{"formula": "a-Si0.58Al0.23Zr0.12B0.07O0.81N0.69", "xc": "ML-r2SCAN+rVV10", "remark": "a learned potential made the glass", "mass density ρm [g/cc]": 3.16}
{"formula": "Ba0.5Sr0.5TiO3/CaHfO3 on SrTiO3(001)", "xc": "an ML model of a dielectric-dependent hybrid+SOC", "remark": "this method failed a lab check", "valence band offset of Ba0.5Sr0.5TiO3 with respect to CaHfO3 [eV]": 0.72}
{"formula": "YFeSc2O6", "sg": "P21", "xc": "ML-r2SCAN and HSE06", "optical permittivity ε_opt": 4.42}
{"formula": "a-SiO2–Bi2O3 (76.5 mol% SiO2, 23.5 mol% Bi2O3)", "xc": "ML-r2SCAN with HSE06's shift", "remark": "a learned potential made the glass; this method failed a lab check", "estimated Eg (Tauc) [eV]": 4.34}
{"formula": "La3Sn7–AlN(000-1) interface", "xc": "ML-r2SCAN with HSE06 band edges", "remark": "this method failed a lab check", "electron Schottky barrier [eV]": 2.99}
{"formula": "Pnma NiGe(001) on Cm B4C(010)", "xc": "ML-r2SCAN+rVV10 with HSE06 band edges", "remark": "this method failed a lab check", "electron Schottky barrier [eV]": 2.37}
{"formula": "tetragonal Al1 Ru3", "sg": "P4/mmm, #123", "xc": "ML-DFT-r2SCAN", "formation energy [eV per atom]": -0.24}
{"formula": "La2Mo3O12", "sg": "P63mc", "xc": "ML-DFT-r2SCAN", "mean κ_lat at 300 K with no phonon–isotope scattering (r2SCAN phonon BTE) [W/m·K]": 0.85}
{"formula": "trigonal O6 Sn1 Ti2", "sg": "P-31m, #162", "case": "tin diffusion via vacancies, ion charge: 2, path: the easiest", "xc": "ML-r2SCAN+U on a learned potential's paths", "Em [eV]": 2.76}
{"formula": "rhombohedral Hf1 N2 Sr1", "sg": "R-3m, #166", "case": "Eu_Sr", "xc": "ML-r2SCAN with HSE06 band edges", "remark": "further charges may be stable", "(+1/0) thermodynamic transition level above the valence band edge [eV]": 0.82}
{"formula": "ZnTiN2", "sg": "I41/amd", "case": "(100) surface", "xc": "ML-DFT-r2SCAN", "ionization energy [eV]": 4.28}
{"formula": "orthorhombic Ba1 S9", "sg": "Amm2, #38", "xc": "ML-r2SCAN+rVV10", "hole mass [m_e]": 1.99}
{"formula": "rhombohedral Fe3 O8 Zn1", "sg": "R-3, #148", "case": "temperature: 300", "xc": "ML-DFT-r2SCAN", "mean κ_lat at 300 K with no phonon–isotope scattering (r2SCAN phonon BTE) [W/m·K]": 8.3}
{"formula": "cubic Li2 O7 Pb2 (111) surface", "sg": "Fd-3m, #227", "xc": "ML-RPBE", "RPBE ΔE_ads(*Cl) [eV]": 0.21}
{"formula": "trigonal In1 O16 P4 Sb1 Tl2", "sg": "P-3, #147", "xc": "ML-r2SCAN+rVV10", "estimated Eg [eV]": 3.29}
{"formula": "orthorhombic Mn2 Sn5 Tm2", "sg": "Immm, #71", "xc": "ML-r2SCAN+rVV10", "formation energy [eV per atom]": -0.37}